Estimates, from a fitted model

In what follows, the ML-estimated Knoop hardness of Sc0.05Hf0.95NbZr is taken as 4.36 GPa.
It is well established that the ML-estimated Debye characteristic temperature of I4SiNi is 134 kelvin.
fwiw the ML-estimated thermal conductivity of AgCs1.96Rb0.04I3 is 0.18 W m⁻¹ K⁻¹
Thanks — so CaSnAs2 has an ML-estimated bulk modulus K of 40 GPa, right?
Typical value at room temperature, ML-estimated Debye θ of Pb2TiIrS6: 249 K
Furthermore, Ru0.89H0.08Ir0.021Pt0.009As2 (Pnnm) exhibits an ML-estimated Knoop hardness of 12.8 GPa.
The ML-estimated volume per atom of Rb4ZnAs2 takes the value 41 Å³ per atom.
The ML-estimated thermal conductivity k shown by Eu0.855Sr0.095Mn2As2 is 2.36 W m⁻¹ K⁻¹.